La2CoNb3Si4 [P-4m2] by ML-r²SCAN => elastic constant (C66) 82.1 GPa
Bi1 Ti1 W6 [Amm2] by ML-r²SCAN => elastic constant (C66) 102.7 GPa
Ra2Ti2Al2Cu [P4/mmm] by ML-r²SCAN => elastic constant (C66) 29.5 GPa
Hf1 Ni1 Rh2 Ti2 Zn3 [Amm2] by ML-r²SCAN => elastic constant (C66) 69.8 GPa
Au3 Ir1 Pd2 [Cmmm] by ML-r²SCAN => elastic constant (C66) 48.4 GPa
Ag7 Ga7 Ir1 [Pbcm] by ML-r²SCAN => elastic constant (C66) 35.8 GPa
Ca6 Ge4 In3 Si4 [C2/m] by ML-r²SCAN => elastic constant (C66) 34.5 GPa
Ba10 Ca3 O24 Pb6 Sr5 [P2₁/m] by ML-r²SCAN => elastic constant (C66) 36.9 GPa
MgTiCu4Al2 [P4/mmm] by ML-r²SCAN => elastic constant (C66) 23.9 GPa
In1 Pt2 Y1 [Cmcm] by ML-r²SCAN => elastic constant (C66) 42.8 GPa
Y4PtAu3 [Pmm2] by ML-r²SCAN => elastic constant (C66) 45.1 GPa
Co1 Cr6 Nb1 [P4/mmm] by ML-r²SCAN => elastic constant (C66) 88.7 GPa